Q: What does ML-r2SCAN give for Ga₃Ir [P6₃/mmc] (remark: without LO-TO splitting)?
A: The highest zone-center phonon is 254 cm-1.

Q: What does ML-r2SCAN give for La₅Mg₂Ni₅ [F4̄3m] (remark: without LO-TO splitting)?
A: The highest zone-center phonon is 211 cm-1.